Machine-learning estimates, not calculations

Task: estimate the estimated r2SCAN+rVV10 result for P21/m TaSe3(10-1) on P63mc InN(0001)B (remark: this method failed a lab check: work of separation).
Answer: work of separation 0.56 J/m²